1. non-crystalline AlWYHfOxNy (Al:W:Y:Hf = 54:22:15:9, O:N = 51:49): ML-r²SCAN+rVV10 (remark: a learned potential made the glass) mean cationic coordination number ⟨CN⟩ 4.82
2. amorphous Al54Sr33B13 oxide: ML-r²SCAN+rVV10 (remark: a learned potential made the glass) mean cationic coordination number ⟨CN⟩ 4.87
3. amorphous (B₂O₃)₀.₆₈₁(GeO₂)₀.₃₁₉: ML-r²SCAN+rVV10 (remark: a learned potential made the glass) mean cationic coordination number ⟨CN⟩ 3.41
4. amorphous Te67Nb26Bi7 oxide: ML-r²SCAN+rVV10 (remark: a learned potential made the glass) mean cationic coordination number ⟨CN⟩ 4.61
5. amorphous (HfO₂)₀.₅₃₄(TiO₂)₀.₃₃(Y₂O₃)₀.₁₃₆: ML-r²SCAN+rVV10 (remark: a learned potential made the glass) mean cationic coordination number ⟨CN⟩ 6.30
6. amorphous Si₀.₅₇Y₀.₃Al₀.₁₃O₀.₇₈₄N₀.₆₆₈: ML-r²SCAN+rVV10 (remark: a learned potential made the glass) mean cationic coordination number ⟨CN⟩ 4.75
7. amorphous Cu77Hf23 oxide: ML-r²SCAN+rVV10 (remark: a learned potential made the glass) mean cationic coordination number ⟨CN⟩ 4.97
8. amorphous (HfO₂)₀.₈₀₇(Ta₂O₅)₀.₁₃₆(SiO₂)₀.₀₅₇: ML-r²SCAN+rVV10 (remark: a learned potential made the glass) mean cationic coordination number ⟨CN⟩ 6.16
9. amorphous Al69Si31 oxide: ML-r²SCAN+rVV10 (remark: a learned potential made the glass) mean cationic coordination number ⟨CN⟩ 4.37
10. amorphous Zn56Si44 oxynitride with 25% N: ML-r²SCAN+rVV10 (remark: a learned potential made the glass) mean cationic coordination number ⟨CN⟩ 4.12
11. amorphous (TiO₂)₀.₉₂(SiO₂)₀.₀₈: ML-r²SCAN+rVV10 (remark: a learned potential made the glass) mean cationic coordination number ⟨CN⟩ 5.47
12. amorphous (ZrO₂)₀.₇₈(MgO)₀.₂₂: ML-r²SCAN+rVV10 (remark: a learned potential made the glass) mean cationic coordination number ⟨CN⟩ 6.17
13. amorphous (Ga₂O₃)₀.₅₇₄(Al₂O₃)₀.₁₇₆(B₂O₃)₀.₁₀₂(MgO)₀.₁₄₈: ML-r²SCAN+rVV10 (remark: a learned potential made the glass) mean cationic coordination number ⟨CN⟩ 4.43
14. amorphous Sc56Ta24Hf20 oxide: ML-r²SCAN+rVV10 (remark: a learned potential made the glass) mean cationic coordination number ⟨CN⟩ 6.09
15. amorphous (In₂O₃)₀.₅₀₄(SnO₂)₀.₄₉₆: ML-r²SCAN+rVV10 (remark: a learned potential made the glass) mean cationic coordination number ⟨CN⟩ 5.74
16. amorphous (SiO₂)₀.₈₆₄(P₂O₅)₀.₀₇₄(Al₂O₃)₀.₀₆₂: ML-r²SCAN+rVV10 (remark: a learned potential made the glass) mean cationic coordination number ⟨CN⟩ 4.01
17. amorphous Hf51La20Al17Zr12 oxynitride with 55% N: ML-r²SCAN+rVV10 (remark: a learned potential made the glass) mean cationic coordination number ⟨CN⟩ 5.54
18. amorphous Si₀.₅₉Al₀.₄₁O₁.₃₅N₀.₂₉₆: ML-r²SCAN+rVV10 (remark: a learned potential made the glass) mean cationic coordination number ⟨CN⟩ 4.13
19. amorphous Si₀.₄₉Ge₀.₂₈B₀.₁₅Sr₀.₀₈O₀.₆₀₁N₀.₈₃: ML-r²SCAN+rVV10 (remark: a learned potential made the glass) mean cationic coordination number ⟨CN⟩ 4.16
20. amorphous Ba45Y31Hf13Zr11 oxide: ML-r²SCAN+rVV10 (remark: a learned potential made the glass) mean cationic coordination number ⟨CN⟩ 6.08
21. amorphous B53Ni32Ge15 oxide: ML-r²SCAN+rVV10 (remark: a learned potential made the glass) mean cationic coordination number ⟨CN⟩ 3.75
22. amorphous (HfO₂)₀.₆₈(GeO₂)₀.₃₂: ML-r²SCAN+rVV10 (remark: a learned potential made the glass) mean cationic coordination number ⟨CN⟩ 5.75
23. amorphous (ZrO₂)₀.₄₄₆(Al₂O₃)₀.₂₀₅(HfO₂)₀.₃₄₉: ML-r²SCAN+rVV10 (remark: a learned potential made the glass) mean cationic coordination number ⟨CN⟩ 5.87
24. amorphous (ZnO)₀.₆₄₆(SnO₂)₀.₂₄(In₂O₃)₀.₀₄₂(SiO₂)₀.₀₇₃: ML-r²SCAN+rVV10 (remark: a learned potential made the glass) mean cationic coordination number ⟨CN⟩ 4.74